## W(110)/Ni2Si(101) (Co2Si structure)
ML-r2SCAN+rVV10 results
remark: this method failed a lab check
work of separation: 4.89 J/m^2

## a-Si0.8Ti0.2O1.22N0.52 on Si
ML-r2SCAN with hybrid band edges results
remark: a learned potential made the glass; this method failed a lab check
conduction band offset (barrier for electrons): 1.26 eV

## Co (P63/mmc), Sr in dilute solid solution
ML-r2SCAN results
dissolution energy from the elemental solute: 4.59 eV

## BaSr2F6 (I4/mmm), Sm on Sr's site
ML-r2SCAN with HSE06 band edges results
remark: further charges may be stable; 4f levels left out
(0/-1) defect level above the top of the valence band: 8.55 eV

## La2Te4O11 (R3m)
ML-PBE0 results
static dielectric constant ε_0: 19.3

## Ca5In2 (Ibam)
ML-r2SCAN+rVV10 results
ΔE_f: -0.43 eV/atom

## aluminum gold oxide AlAuO3 (C2/m)
ML-r2SCAN+U results
effective mass (holes): 1.90 mₑ

## CuNa11BiNb3O16 (P-1)
ML-r2SCAN results
G-modulus: 47.8 GPa

## K2SiF6(111) [Fm-3m]/CuInSe2(103) [I-42d] junction
ML-r2SCAN+rVV10 results
remark: this method failed a lab check
work of separation: 0.15 J/m^2

## intermetallic La3RhPd2In3 (P-62m)
ML-r2SCAN results
ħω_p: 3.16 eV

## barium zirconium titanium oxide Ba4Zr4Ti4O21 (P42/mnm)
ML-r2SCANh results
static dielectric constant ε_0: 75

## a-WZrNb (atomic ratio W:Zr:Nb = 57:36:7)
ML-r2SCAN results
remark: a learned potential made the glass
per-atom formation energy: 0.29 eV/atom

## SiN2 (I-4m2), temp. 300 K
ML-r2SCAN results
lattice thermal conductivity without isotope scattering: 270 W m-1 K-1

## calcium tin chloride CaSnCl4 (P2/c)
ML-HSE06 results
estimated electronic band gap: 4.20 eV

## IrAs3 (Im-3)
ML-r2SCAN results
ΔE_f: -0.49 eV/atom

## BaTi3SiRh4Au7 (P-6m2)
ML-r2SCAN results
compression modulus: 137 GPa

## β-Al0.5In0.5GaO3–β-Al1.25In0.5Ga0.25O3 heterointerface, strained to β-In0.25Ga1.75O3 (010)
an ML model of a dielectric-dependent hybrid + SOC results
remark: this method failed a lab check
band offset VBM(β-Al0.5In0.5GaO3) − VBM(β-Al1.25In0.5Ga0.25O3): 0.33 eV

## Ba6OSe3S2 (C2/m)
ML-r2SCAN+rVV10 results
G-modulus: 24.3 GPa

## melt-quenched amorphous Al–Mg–O (36.1 at.% Al, 4.9 at.% Mg and 59 at.% O)
ML-r2SCAN results
remark: a learned potential made the glass
ΔE_form: -3.08 eV/atom

## RbSr3Mg4Be2N7 (R3)
ML-r2SCAN results
estimated electronic band gap: 1.09 eV

## ErTaO4 (C2/c)
ML-r2SCAN results
electron effective mass m*: 1.67 mₑ

## Rb8Li2Al2OS7 (P1)
ML-r2SCAN+rVV10 results
compression modulus: 24.4 GPa

## Ir(001)/W-ended W2B(001) (CuAl2 structure)
ML-r2SCAN+rVV10 results
remark: this method failed a lab check
work of separation: 6.59 J/m^2

## strontium indium gallium oxide Sr2InGaO5 (Imma), In vacancy defect (VIn)
ML-HSE06 results
remark: further charges may be stable
(0/-1) defect level above the top of the valence band: 0.88 eV

## intermetallic Cu2Au9Ti (Cmcm)
ML-r2SCAN results
estimated electronic band gap: 0.00 eV

## intermetallic MnGa10Cu (P-62m), (0001) facet
an ML model of the study of adsorption in HSE06+D4 (starting from r2SCAN's structures) results
adsorption energy ΔE_H calculated with HSE06+D4: -0.01 eV

## Rb3NiB5O10 (P21/c)
ML-r2SCAN results
estimated electronic band gap: 2.81 eV

## P63/mmc AuSn(10-10) on P42/mnm SnO2(100)
ML-r2SCAN+rVV10 with HSE06 band edges results
remark: this method failed a lab check
Schottky barrier Φ_n: -0.42 eV

## cesium mercury sulfide CsHgS (Immm)
ML-r2SCAN+rVV10 results
ΔE_f: -0.78 eV/atom

## barium nickel oxide BaNiO3 (P63cm), single Ba ↔ Ni site swap, charge: 0
ML-r2SCAN+U results
total energy change on exchanging the positions of two nearby atoms: 7.17 eV

## intermetallic Ga3Ni4 (I4/mmm)
ML-r2SCAN results
G-modulus: 62 GPa

## monolayer PtSe2 contacted by Au(100)
ML-r2SCAN+rVV10 results
unrelaxed separation energy per unit area: 0.90 J/m^2